# Learned estimates of DFT results for known or invented materials (not simulated directly)

ML-r2SCAN+rVV10 run on InGa3Sb4(100) [P-43m], from the bulk band edges finished: VBM depth below vacuum = 4.49 eV
ML-r²SCAN run on KSr7ScNb3ZnO18(011) [P2_12_12_1] finished: surface formation energy = 0.95 J m⁻²
ML-r²SCAN run on Au2Pb contact on Ga2AsP(001) finished: interface energy E_int = 0.54 J m⁻²
ML-r2SCAN, quasi-harmonic to first order run on FeIrB2 [Pmmn] finished: αV/3 at room temperature (r2SCAN) = 7.1 ×10⁻⁶ K⁻¹